Estimated by a model fitted to DFT

| compound | space group | case | method | remark | (-3/-1) transition level above the valence band [eV] |
|---|---|---|---|---|---|
| o-hafnia | #29 | interstitial lithium complexed with interstitial nickel ($\mathrm{Li_{i}}$–$\mathrm{Ni_{i}}$) | surrogate HSE | shallow levels aren't counted | 5.72 |